Estimates, from a fitted model

# ML-estimated elastic stiffness constant C12 [GPa]
Ag2MnGa is 80
CuW2 (P-3m1) is 200
Eu3TePd is 22
CdAgPdF7 is 33
Ni2AuF7 is 43
potassium calcium trifluoride (No. 221) is 22
Pd3Al2Se2Cl20 is 6.2
Ti0.9Mn0.1 (Im-3m) is 80
K0.2Rb0.8O1.87 is 21
Co1.1664Cu1.2636Fe0.47Ca0.12Al1.98Si3O12 is 120
Zn0.8Ca0.2O (No. 186) is 100
YAgF4 (No. 88) is 67
CuGe is 76
Yb2Hf2O7 is 100
K2AgBiCl6 is 21
Zn3BiF9 is 61
ErMg13 is 19
K2V (No. 181) is 6.5
aluminium orthovanadate is 90
ZrGaCo2 is 120
Sb0.15Bi1.85Te3 is 22
BaLiBr3 is 18
La0.19Ba0.81 is 8
Mg3Ni5Te8 is 47
EuCoNi is 51
Cs3K4GaCl10 is 7.7
BaNb2Pb3O9 is 56
Ag3Au0.5Nd0.5 is 76
Li6ZnS4 is 27
Mn(BMo)2 is 160
Rb3Tl3In2Br9Cl3 is 9
HoCo2B2Os is 140